Ta3Mo2Os in P-3m1
functional: ML-DFT (r2SCAN)
percentage of solar radiation absorbed by an opaque slab: 39 %